formula & symmetry & case & method & remark & transition level above valence band (+1/0) [eV] \\
\hline
Zn4CaO5 & I4/m & point defect V_O & ML-r²SCAN with HSE06 band edges & further charges may be stable & 2.53 \\
CuAuCs2S4 & Fmm2 & point defect Ba_Cs & ML-r²SCAN with HSE06 band edges & further charges may be stable & 1.55 \\